Approximate values from a learned model for materials that may not exist

glassy Al19Si11.5Ta3.9Ti1.4O64.2 | an ML model of a learned potential | specific mass: 3.23 g/cm³
Ni4Zn5 (I4/mmm), (110) surface | ML-RPBE | E_ad of S using RPBE: -1.41 eV
rhombohedral ZrBa7Si6O21 (R-3) | ML-r²SCAN | electronic part of the relative permittivity at the r²SCAN level: 3.08
a-B0.7Dy0.3O1.5/InAlAs2 insulator-semiconductor interface | ML-r2SCAN with hybrid band edges (remark: a learned potential made the glass; this method failed a lab check; 4f levels left out) | conduction band offset (B0.7Dy0.3O1.5 relative to InAlAs2): 2.85 eV
cubic Zn2Pd6La3 (Im-3m) | ML-r²SCAN | elastic shear modulus: 34.4 GPa
PbSnO3/Ba0.5Ca0.5Zr0.25Hf0.75O3 heterojunction, pseudomorphic on PbZr0.75Sn0.25O3(001) | an ML model of a dielectric-dependent hybrid + SOC (remark: this method failed a lab check) | valence band discontinuity ΔE_v (positive if higher in PbSnO3): 0.92 eV
largely disordered ScTc gate on a-ZrO2 | ML-r²SCAN (remark: a learned potential made the glass; this method failed a lab check) | gate electrode EWF: 3.53 eV
orthorhombic CaRbPO4 (Pnma) | ML-r²SCAN | electronic part of the relative permittivity at the r²SCAN level: 2.63
(112)-oriented tetragonal CoLaN3 surface (P4bm) | ML-r²SCAN | work function: 3.24 eV
melt-quenched amorphous lead-barium-arsenic (35 at.% Pb, 30 at.% Ba and 35 at.% As) | ML-r2SCAN with HSE06's shift (remark: a learned potential made the glass; this method failed a lab check) | predicted Tauc-plot optical bandgap: 1.20 eV
tetragonal Ta2Ca3O8 (I41/a), Na replacing Ca | an ML model of the study of a defect (r2SCAN, against HSE06's band edges, with one trapped carrier's self-interaction removed) (remark: further charges may be stable) | energy of formation of the defect with the Fermi energy at the gap centre, in the growth limit that favours it: -0.23 eV
amorphous SiO2/HfO2 with an oxide layer of 75% Ca and 25% Ge | ML-r²SCAN (remark: a learned potential made the glass; this method failed a lab check; the HfO2 is largely crystalline) | threshold voltage shift ΔV_th: -0.689 V
BaNb2O6 (Pbam), (100) surface, from the bulk band edges | ML-r²SCAN | ionization potential: 6.36 eV
rhombohedral PaTh3La3O13 (R-3) | ML-r2SCAN+U | E_f: -3.92 eV per atom
HoNi10Si2 (P4/nmm) | ML-r²SCAN | compression modulus: 194 GPa
monoclinic NbIrTi6O16 (C2/m) | ML-r2SCAN+U | predicted band gap: 0.97 eV